{"formula": "Li2AcTeIrO9", "sg": "P21", "xc": "ML-r²SCAN shifted to the HSE06 gap", "refractive index at 589 nm": 2.4}
{"formula": "cubic YAl4Au3O12", "sg": "Im-3, #204", "xc": "ML-r²SCAN+U", "electron density of states mass [m_e]": 6}
{"formula": "monoclinic Ba3Ho2Te6", "sg": "C2/c, #15", "xc": "ML-DFT-HSE06", "remark": "4f levels left out", "estimated least direct gap with spin-orbit coupling [eV]": 1.8}
{"formula": "orthorhombic Mg2InN", "sg": "Pmmn, #59", "case": "neutral missing Mg atom, Mg-rich", "xc": "ML-DFT-r2SCAN", "change of net moment [μB]": 0.0}